Estimates, from a fitted model

Columns: ML-estimated refractive index; ML-estimated formation enthalpy per atom [eV per atom]; ML-estimated band-gap energy [electron-volts]; ML-estimated thermal conductivity [W/(cm K)]; ML-estimated highest phonon frequency [cm⁻¹]
AlRbSe2, 2.0 -1.37 3.53 0.0119 411
ZnNb2Mg3O9, 2.0 -2.88 4.26 0.0286 804
Nd2Se2O9, 1.8 -2.21 4.94 0.0268 904
CuCsH4Cl3O2, 1.6 -1.22 2.94 0.0114 2543
HNO3, 1.6 -0.43 4.77 0.0207 2782
Mn2Na2S3O12 (P213), 1.6 -1.93 5.73 0.0199 1237
K6Se2ClO8F, 1.5 -1.83 5.32 0.0098 889
Sr3H2O4, 1.7 -2.49 5.30 0.0364 2810
GeC, 2.8 0.12 2.58 5.4 772
SrSnP2, 3.1 -0.67 1.39 0.0288 346
TaO0.3Cl4.7, 1.9 -1.53 3.20 0.0084 683
K2H2MoO5, 1.6 -1.83 4.42 0.0151 2122
Cl3FeC6N6, 1.6 0.12 4.24 0.0253 2187